Machine-learning estimates, not calculations

crystal & method & ideal work of separation (W_sep) [J/m²] \\
\hline
rhombohedral B₁₃C₂(01-12) deposited on cubic ThRh₃(111) & surrogate r2SCAN+rVV10 & 4.4 \\
cubic YZn(111) deposited on cubic LiGa(110) & surrogate r2SCAN+rVV10 & 1.9 \\